Wherever a method is named below, the value is a machine-learned estimate of what it would give, not a calculation or measurement. Some random noise has been added.

We report the ML-predicted HSE06 attachment energy (one extra neutral interstitial joining a neutral cluster, positive if bound) for an extra C atom between lattice sites trapped by a vacancy whose nearest neighbours include three Bi in Si (Fd-3m) as 1.9 eV.
As for Al at a site normally held by Ge directly beside substitutional Cu on the Ge site in germanium, the pairing energy (isolated neutral defects minus neutral pair, positive if bound) with ML-predicted HSE06 comes out at 0.5 eV.
Note on the nearest-neighbour configuration of Ga on the Si sublattice and one S atom in an interstitial position in SiGe, ordered as zinc blende (the real alloy is random): neutral complex binding energy with ML-predicted HSE06 is about 1.0 eV.
Method: ML-predicted HSE06; property: binding energy; structure: Bi at a site normally held by Si adjacent to Br occupying one Si site in SiGe (remark: all defects neutral); value: 1.07 eV.
The ML-predicted HSE06 result for the capture energy (drop in energy on adding one neutral interstitial to the neutral cluster) of the complex formed when the C_i defect joins a dopant-vacancy complex of composition In2V in Ge is 4.2 eV.
If you need the interstitial-to-cluster binding energy for the defect in silicon made by adding Cu at an interstitial site to the vacancy-centred SV cluster (remark: all defects neutral), ML-predicted HSE06 gives 3.9 eV.
With ML-predicted HSE06, the binding energy (drop in energy from two distant neutral defects to one neutral pair) for the C_i defect paired with the Au_i defect at nearest-neighbour distance in Si is 1.5 eV.
The ML-predicted HSE06 data give the pair binding energy (neutral charge states, negative if unbound) for an interstitial W atom directly beside Y occupying one Si site in SiGe, ordered as zinc blende (the real alloy is random) as 1.7 eV.
In the case of an interstitial F atom held at a complex of one vacancy and one Al on adjoining lattice sites in germanium, the interstitial binding energy (relative to the existing neutral cluster and a distant neutral interstitial, positive if bound) from ML-predicted HSE06 is about 1.8 eV.
System: a complex of one Al atom in an interstitial position and one O atom in place of a host Si atom at nearest-neighbour separation in SiGe, ordered as zinc blende (the real alloy is random) (remark: all defects neutral); functional: ML-predicted HSE06; pair binding energy: about 4.1 eV.
ML-predicted HSE06 puts the neutral binding energy (referenced to the two isolated neutral defects, positive if pairing is favoured) for the first-neighbour pair formed by a substitutional La atom and Al on the Ge sublattice in germanium at about 0.6 eV.
In the case of the Ti interstitial held at the vacancy-centred Ga3V cluster in Ge (Fd-3m) (remark: all defects neutral), the interstitial-to-cluster binding energy from ML-predicted HSE06 is about 2.4 eV.
In ML-predicted HSE06, the neutral-state binding energy associated with a pair of adjacent defects in SiGe (F-43m) comprising interstitial F and one Mg atom in place of a host Si atom is 1.3 eV.
Within ML-predicted HSE06, the pair binding energy (energy of the isolated neutral defects minus that of the neutral pair) for a complex of a single N atom replacing Ge and a vacancy on the Ge sublattice at nearest-neighbour separation in SiGe comes to 2.3 eV.
